ML-DFT (r2SCAN) predicts that monoclinic Ba₂LaNbO₆ [C2/m] has a F_vib including zero-point energy at 100 K of 44.6 meV per atom.
ML-DFT (r2SCAN) gives rhombohedral Be₁₇Ta₂ [R3̄m] an interband part of Im ε(ω) at a photon energy of 2 eV of 18.7.